Machine-learning estimates, not calculations

ML-predicted HSE06 gives a nearest-neighbor C_La–S_O pair in A-La2O3 an Eb (positive means attraction) for neutral defects of 1.93 eV.
estimated HSE06 gives a nearest-neighbor Ge_Si–Pd_Si pair in diamond cubic Si (Fd-3m) (remark: shallow levels aren't counted) a (1+/0) thermodynamic transition level above the valence band edge of 0.32 eV.
ML-estimated r²SCAN predicts that rhenium hopping between interstitial positions in 3C-SiC (-1 charge state) has a migration barrier of 2.18 eV.
surrogate HSE06 predicts that a nearest-neighbor Ga_P–Ga_P pair in zinc-blende InP (remark: shallow levels aren't counted) has a (1-/2-) thermodynamic transition level above the valence band edge of 1.12 eV.
ML-estimated HSE06 gives Hf on Sn's site next to Sn on O's site in rutile SnO2 (P42/mnm) an Eb (positive means attraction) for Hf_Sn (q = 0) + Sn_O (q = +6) → (Hf_Sn–Sn_O) (q = +6) of 0.95 eV.
ML-estimated HSE06 predicts that a nearest-neighbor K_i–N_i pair in 2H-WSe2 (P63/mmc) (remark: shallow levels aren't counted) has a (2+/1+) thermodynamic transition level above the valence band edge of 0.3 eV.
ML-predicted HSE06 gives Sr on Ga's site next to interstitial Ga in zinc-blende GaSb (F-43m) an Eb (positive means attraction) for EF at midgap of 0.49 eV.
estimated HSE06 gives a nearest-neighbor Te_Ge–Cu_i pair in diamond-cubic Ge (Fd-3m) (remark: shallow levels aren't counted) a (3+/1+) thermodynamic transition level above the valence band edge of 0.46 eV.
ML-r²SCAN predicts that diffusion of the S_Ir-V_Ir complex in fcc Ir has a migration barrier of 1.63 eV.
ML-estimated HSE06 gives a nearest-neighbor Br_Si–P_Si pair in zinc-blende SiGe (F-43m) (modeled as an ordered alloy) (remark: shallow levels aren't counted) a (2+/1+) thermodynamic transition level below the conduction band edge of 0.57 eV.
ML-estimated HSE06 gives a nearest-neighbor Fe_i–H_i pair in rock-salt MgO an Eb (positive means attraction) for Fe_i (q = 0) + H_i (q = +1) → (Fe_i–H_i) (q = +1) of 1.1 eV.
estimated HSE06 predicts that a nearest-neighbor Fe_Al–Te_O pair in alpha-Al2O3 has an Eb (positive means attraction) for neutral defects of 0.9 eV.
estimated HSE06 predicts that Cl on S's site next to interstitial C in zinc-blende ZnS (F-43m) (remark: shallow levels aren't counted) has a (1+/0) thermodynamic transition level above the valence band edge of 1.88 eV.
surrogate HSE06 gives K on Al's site next to Mg on Al's site in wurtzite AlN (P63mc) an Eb (positive means attraction) for EF at midgap of -0.97 eV.
ML-estimated HSE06 gives a nearest-neighbor C_O–Ge_Ga pair in monoclinic Ga2O3 (remark: shallow levels aren't counted) a (0/1-) thermodynamic transition level below the conduction band edge of 0.92 eV.
ML-predicted HSE06 gives a nearest-neighbor Si_O–Ti_Be pair in alpha-BeO an Eb (positive means attraction) for EF at the VBM of -4.87 eV.